Estimates, from a fitted model

For each compound: ML-estimated θ_D [K]; ML-estimated volume per atom [Å³ per atom]; ML-estimated highest phonon frequency [cm⁻¹]
Na$_2$Ti$_2$La$_2$O: 216 25.4 398
Cr$_6$ErGa$_6$: 420 14.99 319
CeNi$_9$C$_4$: 388 10.65 702
Ta4WC4: 496 11.66 724
LaPt$_3$Ge: 229 18.88 239
MnB$_{4.1}$O$_{0.1}$ (space group P6$_3$/mmc, no. 194): 1053 7.38 993
V3SiRh: 446 13.44 408
Ge0.1W0.9Se2: 222 20.7 323
CdBi$_{1.95}$Sb$_{0.05}$Te$_4$: 157 32.7 138
CrTlTe2: 160 27.6 205
Ge$_{0.06}$Au$_{0.94}$ (space group Fm$\bar{3}$m, no. 225): 146 16.94 155
aluminum monosulfide: 323 20.9 478
NiSbSe$_3$: 195 22.0 254
BaIn$_3$: 189 30.8 139
AlSb$_2$: 246 26.9 279
YTlP$_2$S$_7$: 216 24.0 594
Ce$_2$Pr$_4$In$_3$C$_3$: 232 24.5 392
HfNbTiSiZr: 297 18.54 371
YNi$_2$B$_2$N: 508 10.72 962
FeV$_4$Se$_8$: 258 19.09 320
SrAl$_2$Pd$_3$: 320 18.31 311
Ca$_{10}$Al$_3$Si: 311 31.8 263
OsAs$_2$Te: 239 20.9 282
KAs$_2$Ru$_2$: 226 20.9 312